Estimated by a model fitted to DFT

{"compound": "α-quartz SiO2", "system": "yttrium atom occupying a silicon site next to a N_i interstitial", "method": "estimated HSE06", "stabilization energy of the pair in Y_Si(+1) + N_i(+1) → Y_Si–N_i(+2) [eV]": 1.67}
{"compound": "diamond cubic Si", "space_group": "Fd-3m", "system": "Co atom at an interstitial site beside Sb substituting for Si", "method": "ML-HSE06", "binding energy for E_F pinned at the valence band's top [eV]": -0.46}
{"compound": "ZB GaAs", "system": "complex of Sb in place of one Ga atom and a Mn interstitial", "method": "surrogate HSE06", "remark": "shallow levels aren't counted", "+3/+2 transition level relative to the CBM (downward) [eV]": 1.08}
{"compound": "4H-SiC", "system": "nearest-neighbor pair of interstitial Cl and an In atom occupying a C site", "method": "ML-predicted HSE06", "remark": "shallow levels aren't counted", "thermodynamic +1/0 level above the valence band [eV]": 1.19}
{"compound": "diamond", "system": "Cr on C's site next to Si on C's site", "method": "ML-HSE06", "binding energy (positive if they attract) (between neutral defects) [eV]": -1.27}
{"compound": "monoclinic HfO2", "system": "nearest-neighbour pair of a vacancy left by a missing Hf atom and substitutional In on the Hf site", "method": "ML-estimated HSE06", "binding energy, neutral complex from neutral partners [eV]": 0.8}
{"compound": "cuprite Cu2O", "system": "interstitial Li atom with a single Ge atom replacing Cu as its nearest neighbour", "method": "ML-HSE06", "remark": "shallow levels aren't counted", "E(+1/0) − E_VBM [eV]": 1.06}
{"compound": "hexagonal La2O3", "space_group": "P-3m1", "system": "Lu_La substitution beside substitutional aluminum on the lanthanum sublattice", "method": "ML-predicted HSE06", "reaction energy gain for Al_La(-1) + Lu_La(0) → Al_La–Lu_La(-1) [eV]": 0.01}
{"compound": "2H-MoS2", "system": "Si-on-Mo substitution and the O_S substitutional defect on neighbouring sites", "method": "estimated HSE06", "remark": "shallow levels aren't counted", "transition level above valence band (-1/-2) [eV]": 0.81}
{"compound": "Al2O3", "space_group": "C2/m", "system": "+1 state of P interstitial, θ-phase", "method": "ML-estimated r2SCAN", "kinetic barrier to long-range diffusion [eV]": 0.69}
{"compound": "bixbyite In2O3", "space_group": "Ia-3", "system": "N occupying one O site adjacent to Cl on the O sublattice", "method": "ML-predicted HSE06", "binding energy associated with Cl_O(+1) + N_O(-1) → Cl_O–N_O(0) [eV]": 0.59}
{"compound": "germanium", "system": "nearest-neighbour configuration of Cl at an interstitial site and Te substituting for Ge", "method": "estimated HSE06", "binding energy (positive if they attract) (Te_Ge(+2) + Cl_i(0) + e⁻ → Te_Ge–Cl_i(+1)) [eV]": 0.73}
{"compound": "InGaZnO4", "space_group": "P2/m", "system": "nearest-neighbor pair of interstitial O and a La_In substitution, an ordered alloy", "method": "ML-estimated HSE06", "remark": "shallow levels aren't counted", "depth of the 0/-2 level below the CBM [eV]": 0.36}
{"compound": "alpha-BeO", "system": "nearest-neighbor pair of a molybdenum atom occupying a beryllium site and hafnium replacing a beryllium atom", "method": "ML-HSE06", "remark": "shallow levels aren't counted", "ε(0/-1) − E_V [eV]": 7.67}
{"compound": "rutile TiO2", "system": "F_O-Ta_Ti pair", "method": "ML-predicted HSE06", "pair binding energy at total charge +2 [eV]": -0.15}
{"compound": "GaP", "space_group": "F-43m", "system": "Pt interstitial [+2], zinc-blende", "method": "estimated r2SCAN", "activation energy for migration [eV]": 0.89}
{"compound": "wurtzite ZnO", "system": "nearest-neighbor pair of a F interstitial and Li in place of one Zn atom", "method": "ML-HSE06", "binding energy of the neutral pair [eV]": 1.51}
{"compound": "h-boron nitride", "space_group": "P63/mmc", "system": "beryllium dopant on a boron site paired with a vanadium interstitial", "method": "ML-estimated hybrid DFT (HSE06)", "binding energy (positive if they attract) (Be_B(-1) + vanadium_i(0) → Be_B–vanadium_i(-1)) [eV]": 0.83}
{"compound": "β-Ga2O3", "system": "substitutional S on the O site with the Se_O substitutional defect as its nearest neighbour", "method": "surrogate HSE06", "neutral complex dissociation energy [eV]": 0.06}
{"compound": "Y2O3", "space_group": "Ia-3", "system": "As migration by the interstitial mechanism, bixbyite, charge +5", "method": "estimated HSE06", "hopping barrier for long-range diffusion [eV]": 2.36}
{"compound": "rutile SnO2", "system": "Ga_O-Te_O pair", "method": "surrogate HSE06", "energy lowering upon pairing, Ga_O(-1) + Te_O(0) → Ga_O–Te_O(-1) [eV]": 0.93}
{"compound": "SiGe, ordered as zinc blende (the real alloy is random)", "system": "Sb substituting for Si paired with H at an interstitial site at nearest-neighbour distance", "method": "ML-predicted HSE06", "binding energy (positive if they attract) (Sb_Si(+1) + H_i(+1) → Sb_Si–H_i(+2)) [eV]": -0.32}
{"compound": "zinc-blende AlAs", "system": "C_As substitution paired with a Cl_i interstitial", "method": "ML-estimated HSE06", "binding energy of the neutral pair [eV]": 2.4}
{"compound": "MgO", "system": "Ge_Mg with a neighbouring V_Mg in charge state -2, rock-salt", "method": "surrogate r2SCAN", "migration energy [eV]": 2.16}